Properties predicted by machine learning for materials that may not exist:

- zinc telluride/In0.875Al0.125Sb heterojunction, coherently strained to (001)-oriented GaSb: ML-HSE06+SOC (remark: this method failed a lab check) valence band offset of ZnTe with respect to Al0.125In0.875Sb -0.92 eV
- AuCu on Ga2AsP(001): ML-DFT (r2SCAN) interface energy E_int 0.80 J m-2